Compound; Space group; Theory; Result
Re2TlCe2BI8O4; C2/m; ML-r²SCAN+rVV10; energy offset ΔE to the next same-spin valence band 0.021 eV
Na3LaY2Te6; C2/m; ML-r²SCAN; r2SCAN band gap before spin-orbit correction 1.63 eV